Compound; Symmetry; Case; Theory; Remark; Result
Tl₃Pt gate on SiO₂; -; -; ML-r²SCAN; a learned potential made the glass; work per unit area to separate the interface without relaxation 0.12 J/m2
monolayer WSSe (S side down) on Rh(110); -; -; ML-r2SCAN+rVV10; -; energy per unit area to separate the interface into unrelaxed slabs 1.63 J/m2
crystalline CuTa gate on HfO₂, with 7 interfacial O atoms per nm²; -; -; ML-r²SCAN; "a learned potential made the glass; this method failed a lab check"; effective workfunction Φ_eff 4.29 eV
Mg₂ZnTe₂Se; Imm2; -; ML-HSE06; -; estimated Eg 2.85 eV
Bi₂Si₄O₁₁; P2/c; -; ML-r²SCAN; -; shear modulus 36.4 GPa
6H-SiC(0001̄) contacted by Ni₂In; -; -; ML-r2SCAN with HSE06 band edges; this method failed a lab check; electron barrier height 1.16 eV
Ca₃Y₅Zn₂Ga₈Ag₄; R3̄m; -; ML-r²SCAN; -; shear modulus 40.0 GPa
In7GaO12; C2/c; F on O's site; ML-HSE06; further charges may be stable; transition level ε(0/+1) measured from the VBM 2.66 eV
SrCa(CO₃)₂; P321; Cl at the O position (Cl_O); ML-HSE06; further charges may be stable; acceptor ionization energy (-1/0) 3.82 eV
RbTbS₂(101̄4)/AlGa₃N₄(010) [wurtzite (11-20)]; -; -; ML-r2SCAN+rVV10 with HSE06 band edges; 4f levels left out; valence band lineup (RbTbS₂ measured from AlGa₃N₄) 0.13 eV
YSi(010)/Cu(110) junction, lattice match 3; -; -; ML-r2SCAN+rVV10; this method failed a lab check; work per unit area to separate the interface into two free surfaces 2.53 J/m2
Ba5Ir2O9; P321; -; ML-r²SCAN; -; ε(0) 17.8